Pm-3m BaSnO3 (100) on an I222 Ag2BaSnSe4 (100) substrate, lattice match 2 by ML-r2SCAN+rVV10 with HSE06 band edges → valence offset (film less substrate) -2.82 eV
MgVP2O7 (P21/c), neutral Mg vacancy, Mg-rich by ML-r2SCAN+U → defect formation energy 4.25 eV
Ta with Hf in solid solution (600 K) by ML-r2SCAN → free energy of segregation to grain boundaries -0.45 eV
Sc2Sr3 (No. 148), Sc–Sr exchange defect, charge: 0 by ML-r2SCAN → energy to exchange two nearby atoms 0.62 eV
Si-Ta-Sr-O-N glass (cation ratio Si:Ta:Sr = 61:23:16, N/(N+O) = 0.15) by an ML model of a learned potential → density 4.05 g/cm³
LaRhTi (No. 129) by ML-r2SCAN → estimated band gap 0.00 eV
Cd4Se5Zn (101) surface (No. 4) by ML-r2SCAN → surface energy 0.35 J/m²
HfMgGaAlOx glass (Hf:Mg:Ga:Al = 38:24:20:18) by ML-r2SCAN (remark: a learned potential made the glass) → static dielectric constant 13.8
CsNa2NbO4 (No. 121) by ML-r2SCAN (remark: without LO-TO splitting) → top optical phonon 783 cm⁻¹
AsBiO5Ra (No. 2) by ML-HSE06 → electronic permittivity 3.43
C4H14MoB2Te4 (No. 2) by ML-r2SCAN+rVV10 → mean electron mass 2.35 electron masses
P21 Te2O5 (001) on a P42/mnm MgF2 (110) substrate, lattice match 2 by ML-r2SCAN+rVV10 with HSE06 band edges → valence offset (film less substrate) 2.59 eV
Ta2Si on AlGaAs2(110) by ML-r2SCAN with HSE06 band edges (remark: this method failed a lab check) → electron barrier 0.74 eV
BaGa4SeTe5 (No. 66) by ML-r2SCAN+rVV10 (remark: without LO-TO splitting) → top optical phonon 265 cm⁻¹
BrLa7O32ScTa7 (001) surface (No. 1) by ML-r2SCAN → surface energy 0.77 J/m²
TiIr deposited on Si (110) by ML-r2SCAN with HSE06 band edges (remark: this method failed a lab check) → electron barrier 0.46 eV
CuRbSe (No. 194), rubidium antisite on the selenium site by ML-r2SCAN with HSE06 band edges (remark: further charges may be stable) → transition level above valence band (0/-1) 0.92 eV
Pm-3m AuZn (110)/I41/a CaMoO4 (001) contact by ML-r2SCAN+rVV10 with HSE06 band edges (remark: this method failed a lab check) → electron barrier 0.55 eV
HfRh3 deposited on H-terminated diamond (110) by ML-r2SCAN → interface energy 1.07 J/m²
AuScSe2 (No. 187) by ML-r2SCAN+rVV10 → mean electron mass 0.49 electron masses
Re (0001) deposited on PtCoO2 (11−20) (delafossite type) by ML-r2SCAN+rVV10 (remark: this method failed a lab check) → work of separation 3.30 J/m²
C2H4N4O3S (No. 14) by ML-HSE06 → estimated band gap 4.87 eV
Co4GdLuO9 (No. 166) by ML-r2SCAN → mean electron mass 1.58 electron masses
Mo3Ge on β-Ga2O3(001) by ML-r2SCAN → interface energy 1.68 J/m²
K3O6RuZn2 (201) surface (No. 12) by ML-RPBE → adsorption energy of O by RPBE 2.14 eV
ZrRuSi deposited on Si (001) by ML-r2SCAN with HSE06 band edges (remark: this method failed a lab check) → electron barrier 0.27 eV
LaPtNbO6 (P21/c) by ML-r2SCAN → mean electron mass 2.15 electron masses
Fm-3m NdSb (100)/P212121 CaSnO3 (001) contact by ML-r2SCAN+rVV10 with HSE06 band edges (remark: this method failed a lab check; 4f levels left out) → electron barrier 0.36 eV
CrF9Ga2 (No. 165) by ML-r2SCAN+rVV10 → shear modulus 58 GPa
TaB deposited on BeTe (110) by ML-r2SCAN → interface energy 2.17 J/m²
P6/mmm Li3N (10-10) on a P-3m1 SrMg2P2 (0001) substrate by ML-r2SCAN+rVV10 with HSE06 band edges → valence offset (film less substrate) -0.24 eV
Zn3BeTe4 (P-43m) by ML-HSE06 → estimated band gap 2.75 eV